Machine-learning estimates, not calculations

At the ML-estimated r2SCAN+rVV10 level, Pm-3n trivanadium silicide (111)/Im-3m tungsten (110) shows a work of interfacial separation of 5.04 J m-2.
According to ML-estimated r2SCAN+rVV10, Fd-3m YPt2 (111)/Fd-3m ZrMo2 (111) has a work of interfacial separation of 4.96 J m-2.
According to ML-estimated r2SCAN+rVV10, Fm-3m Mg2Ge(111) on Pnma BaSi2O5(100) has a work of interfacial separation of 0.65 J m-2.
According to ML-estimated r2SCAN+rVV10, RuAl(110) on CaWO4(112) (scheelite structure) (remark: this method failed a lab check: a work of adhesion's change between two substrates) has a work of separation (WoS) of 0.76 J m-2.
At the ML-estimated r2SCAN+rVV10 level, I41/amd yttrium disilicide (001)/I4/mmm barium peroxide (001) (remark: this method failed a lab check: work of separation) shows a work of interfacial separation of 5.28 J m-2.
According to ML-estimated r2SCAN+rVV10, Os(0001) on CdF2(110) (fluorite structure) (remark: this method failed a lab check: a work of adhesion's change between two substrates) has a work of separation (WoS) of 1.28 J m-2.
According to ML-estimated r2SCAN+rVV10, Fm-3m lead (111)/Pn-3m cuprous oxide (111) (remark: this method failed a lab check: work of separation) has a work of interfacial separation of 1.21 J m-2.
According to ML-estimated r2SCAN+rVV10, lead (111) in contact with titanium dioxide (110) (rutile structure) (remark: this method failed a lab check: a work of adhesion's change between two substrates) has a work of separation (WoS) of 0.73 J m-2.
At the ML-estimated r2SCAN+rVV10 level, I4/mmm Sr4As2O (001)/Fm-3m argon (111) shows a work of interfacial separation of 0.11 J m-2.
According to ML-estimated r2SCAN+rVV10, Cmcm CaAg(010) on Ibam Ti6Ge5(110) has a work of interfacial separation of 2.04 J m-2.
At the ML-estimated r2SCAN+rVV10 level, Imm2 Cu2SnTe3(010) on P42/mnm MgH2(110) (remark: this method failed a lab check: work of separation) shows a work of interfacial separation of 0.37 J m-2.
According to ML-estimated r2SCAN+rVV10, I41md niobium arsenide (001)/P21/c Pd7Se2 (001) has a work of interfacial separation of 3.85 J m-2.
According to ML-estimated r2SCAN+rVV10, Pm-3m TmTl (110)/P42/n Zr3Ge (100) has a work of interfacial separation of 2.52 J m-2.
At the ML-estimated r2SCAN+rVV10 level, C2/m TiO(20-1) on Fm-3m LiH(100) (remark: this method failed a lab check: work of separation) shows a work of interfacial separation of 1.53 J m-2.
At the ML-estimated r2SCAN+rVV10 level, Fd-3m LaRh2 (111)/Fm-3m copper (111) shows a work of interfacial separation of 2.65 J m-2.
At the ML-estimated r2SCAN+rVV10 level, Fm-3m thorium monoselenide (100)/R-3m cesium oxide (0001) (remark: this method failed a lab check: work of separation) shows a work of interfacial separation of 0.23 J m-2.
According to ML-estimated r2SCAN+rVV10, R32 trinickel diselenide (01-12)/P42/mnm ruthenium dioxide (110) has a work of interfacial separation of 0.78 J m-2.
According to ML-estimated r2SCAN+rVV10, Fm-3m cesium hexachloroplumbate(IV) (100)/Pm-3m rubidium calcium fluoride (100) has a work of interfacial separation of 0.19 J m-2.
According to ML-estimated r2SCAN+rVV10, P-3m1 TiTe2(0001) on P-31m SrSb2O6(10-11) (remark: this method failed a lab check: work of separation) has a work of interfacial separation of 0.25 J m-2.
According to ML-estimated r2SCAN+rVV10, Pm-3m YPt3 (110)/P4mm lead titanate (100) (remark: this method failed a lab check: work of separation) has a work of interfacial separation of 2.03 J m-2.
According to ML-estimated r2SCAN+rVV10, P213 ruthenium monosilicide (100)/P42/mnm magnesium tantalate (100) has a work of interfacial separation of 0.93 J m-2.
At the ML-estimated r2SCAN+rVV10 level, P6/mmm magnesium diboride (10-11)/P63/mmc Ti2GaN (10-11) shows a work of interfacial separation of 2.91 J m-2.
According to ML-estimated r2SCAN+rVV10, Cmc21 Zn2PN3 (100)/F-43m boron nitride (110) has a work of interfacial separation of 0.7 J m-2.
At the ML-estimated r2SCAN+rVV10 level, R-3m SrSn2As2 (0001)/I4/mcm copper dialuminide (110) shows a work of interfacial separation of 0.86 J m-2.